Estimates for ideal, clean interfaces

| Formula | Method | Remark | Work of separation [J/m²] |
|---|---|---|---|
| Fd-3m LiGa(111) on F-43m GaP(110) | surrogate r2SCAN+rVV10 | this method failed a lab check: work of separation | 1.01 |
| orthorhombic Au₂O₃ (010) with a tetragonal RbAgO (110) overlayer | surrogate r2SCAN+rVV10 | - | 1.65 |
| orthorhombic Si₂N₂O (100) with a rhombohedral Sb₂Te₃ (0001) overlayer | surrogate r2SCAN+rVV10 | - | 0.7 |
| CeO₂ (110) covered by Be (0001) | surrogate r2SCAN+rVV10 | this method failed a lab check: a work of adhesion's change between two substrates | 1.24 |
| tetragonal PdHg (110) with an orthorhombic Cu₃Sn (100) overlayer | surrogate r2SCAN+rVV10 | - | 1.9 |
| orthorhombic YGe₃ (001) with a 413 MAX phase AlTi₄N₃ (0001) overlayer | surrogate r2SCAN+rVV10 | - | 3.52 |
| P63/mmc Tb(10-10) on P6/mmm HfB2(11-20) | surrogate r2SCAN+rVV10 | - | 4.11 |
| Pm-3m MgAg(111) on Fm-3m PrH2(111) | surrogate r2SCAN+rVV10 | - | 1.3 |
| face-centered cubic Ac (111) with a tetragonal YB₄ (100) overlayer | surrogate r2SCAN+rVV10 | - | 2.72 |
| tetragonal Nb₅Te₄ (100) with a face-centered cubic Au (110) overlayer | surrogate r2SCAN+rVV10 | - | 1.15 |
| monoclinic Nb₂Se (100) with a cubic ZrMo₂ (111) overlayer | surrogate r2SCAN+rVV10 | - | 3.13 |
| P63/mmc LiO(10-12) on P42/ncm AuI(001) | surrogate r2SCAN+rVV10 | - | 0.39 |